A fitted model's guesses for known or invented materials

With ML-DFT-r2SCAN, we obtain for Sn3Nb on amorphous SiO2 (remark: a learned potential made the glass) a unrelaxed work of separation of 0.05 J/m².
With ML-DFT-r2SCAN, we obtain for Bi2IrO5 [P1] a predicted band gap of 0.00 eV.
With ML-HSE06 + spin-orbit coupling, we obtain for the junction between GaAs0.625P0.375 and GaAs0.75P0.25, coherently strained to (110)-oriented GaAs (remark: this method failed a lab check) an electron barrier from the first layer into the second of -0.05 eV.
Calculations on a Pr atom occupying a La lattice site (PrLa) in stillwellite-type BLaO5Si [P31] (at the defect's most favorable μ limit) with ML-r2SCAN with HSE06 band edges (remark: further charges may be stable) yield a formation energy with Fermi level in mid gap of 0.05 eV.